These calculated values have been blurred a little, so none is exact

crystal  symmetry  case  method  energy barrier for diffusion (excluding formation) (within the (1 0 0) plane) [eV]
HfO2  P21/c  migration of interstitial Cu, monoclinic, charge +1  approximate r2SCAN  2.14